Rough figures, taken from calculations and perturbed at random

Task: estimate the approximate HSE06 result for a Si vacancy defect next to substitutional As on the Si site (Vac_Si–As_Si) in 4H-silicon carbide (remark: As_Si–v_Si can rearrange into a lower defect).
Answer: E(2−/−) - E_VBM 2.12 eV

Q: What does approximate HSE06 give for substitutional Ti on the Mo site next to substitutional N on the S site (Ti_Mo–N_S) in 2H-molybdenum disulfide?
A: The E(2−/−) - E_VBM is 0.85 eV.